This document contains no calculations or measurements, only machine-learned estimates of what each named method would give. Some random noise has been added.

The ML-estimated HSE value of the association energy for neutral defects (isolated defects minus complex) for the W_{Si}–F_{i} pair in orthorhombic disilicon dinitride oxide (Cmc21, no. 36) is 3.5 eV.
The ML-estimated HSE functional places the pairing energy (neutral defects, positive if bound) for the hydrogen-hafnium pair (H_{S}–Hfᵢ) in zinc-blende ZnS (F-43m, #216) at about 2.8 eV.
ML-estimated HSE | the (As_Sn + As_O) complex in cassiterite (tin dioxide) | pairing energy (neutral defects, positive means attraction) | 2.4 eV
Within the ML-estimated HSE approximation, the binding energy (positive if they attract) (between neutral defects) for the vacancy-sulfur pair (V_As–S_i) in CuAu-type In0.5Ga0.5As (an ordered alloy) takes the value 3.60 eV.
If ML-estimated HSE is used for the (Vac_Ce + Ga_Ce) complex in ceria (cerium dioxide), the resulting binding energy (positive if they attract) (between neutral defects) is -0.1 eV.
According to ML-estimated HSE, the binding energy (positive if they attract) (between neutral defects) for a nearest-neighbor Cu_Sn–Sb_O pair in rutile SnO2 equals 4.9 eV.
Within ML-estimated HSE, the pair binding energy (neutral defects, energy cost of separating the pair) for interstitial molybdenum adjacent to a titanium interstitial defect in 2H-MoS<sub>2</sub> (P6<sub>3</sub>/mmc, hexagonal) comes to 0.99 eV.
Within the ML-estimated HSE approximation, the pairing energy for neutral defects (> 0 is attractive) for Bi on Hf's site next to Si on O's site in monoclinic HfO2 (P21/c) takes the value 4.26 eV.
Going by ML-estimated HSE, the binding energy (positive if they attract) (between neutral defects) for interstitial H next to interstitial Nb in BN (F-43m) should be about 1.8 eV.
The ML-estimated HSE value of the binding energy (positive if they attract) (between neutral defects) for a defect pair of bromine incorporated on the oxygen sublattice and boron incorporated on the zinc sublattice in wurtzite ZnO is about 0.8 eV.
As for a complex of vanadium in an interstitial position and Sb substituting for B in c-boron nitride, the binding energy of the complex (neutral defects, energy released on pairing) with ML-estimated HSE comes out at about 1.5 eV.
The entry for an As_O-Te_O pair in tetragonal stannous oxide records the ML-estimated HSE association energy (positive = bound) for neutral defects as 0.0 eV.
In the case of a pair made of a Bi atom occupying a Ga lattice site and a Bi atom occupying a P lattice site in gallium phosphide (GaP), the complex binding energy (neutral pair from neutral constituents, > 0 is attractive) from ML-estimated HSE is 0.54 eV.
Based on ML-estimated HSE, the E_bind (> 0 is attractive) for neutral pair from neutral constituents for As on N's site next to Nb on B's site in h-BN (P63/mmc) is estimated at 1.6 eV.
Result for the Sc_i–As_N pair in sinoite (Si2N2O), ML-estimated HSE level, binding energy (positive if they attract) (between neutral defects): 0.6 eV.
With exchange and correlation described by ML-estimated HSE, the binding energy of the complex (neutral pair from neutral constituents, isolated defects minus complex) for Co on In's site next to interstitial W in bixbyite In2O3 (Ia-3) is 3.24 eV.
Estimated pair binding energy (neutral defects, positive means attraction) for Pt on Ti's site next to Sb on O's site in tetragonal SrTiO3 (I4/mcm) (ML-estimated HSE): 1.88 eV.
